Estimated by a model fitted to DFT

β-trisilicon tetranitride (P63/m), Va_N-mediated C_N diffusion, q = 0 / ML-predicted r2SCAN / migration barrier 5.07 eV
CuAu-type In0.5Ga0.5As, In_Ga-Sn_In associate, an ordered alloy / ML-estimated HSE06 / complex binding energy (isolated defects minus complex) for (In_Ga–Sn_In)• formed from In_Ga× + Sn_In• -0.01 eV
4H-carborundum (P63mc), Va_Si-mediated Mo_Si diffusion, q = +1 / surrogate r2SCAN / migration barrier 5.42 eV
bulk 2H-moly disulfide (P63/mmc), interstitial Si (Si_i) diffusion, q = +4 / ML-predicted r2SCAN / migration barrier 1.55 eV
baddeleyite-type hafnium(IV) oxide, Sc_Hf-Ta_Hf associate / estimated HSE06 / complex binding energy (isolated defects minus complex) for (Sc_Hf–Ta_Hf)′′ formed from Sc_Hf′ + Ta_Hf′ -0.15 eV
alpha-quartz SiO2 (P3221), C on O's site next to a vacancy of Si / surrogate HSE06 / complex binding energy (isolated defects minus complex) for (C_O–Va_Si)′′′ formed from C_O′ + Va_Si′′ 3.58 eV
wurtzite gallium mononitride (P63mc), Mn_Ga-Ni_i associate / ML-estimated HSE06 / complex binding energy (isolated defects minus complex) for E_F = E_v + E_g/2 1.29 eV
theta-aluminum(III) oxide, C_O-Si_O associate / estimated HSE06 (remark: shallow levels aren't counted) / (2-/1-) defect level above the top of the valence band 5.14 eV